The following values are all machine-learning estimates of the named functional's results, rather than calculations or measurements. Some random noise has been added.

For Nb3Au2 (relaxed from COD 1510447) on germanium(100) with the Sc_i defect at the interface (remark: an idealized interface), we find the estimated r2SCAN solute segregation energy (energy with the dopant at its preferred interface site less that with it in the semiconductor) to be about -2.75 eV.
Estimated r2SCAN+rVV10 relaxed interfacial work of separation for an interface holding 4.6e14 H atoms per square centimetre between titanium nitride (001) and Al-terminated 211 MAX-structured vanadium aluminum carbide (0001) (remark: this method has passed no lab check, and failed one on pairs that react): about 1.6 J m-2.
Estimated binding energy (energy released when two neutral defects form a neutral pair) for Ge on the Mo sublattice as a nearest neighbour of a vacancy left by a missing S atom in molybdenum disulfide monolayer (estimated HSE06): 2.10 eV.
Based on estimated HSE06, the E_bind (neutral pair from neutral constituents, isolated defects minus complex) for a niobium–sulfur defect pair (Nbᵢ–S(Ge)) in Ge is estimated at 1.48 eV.
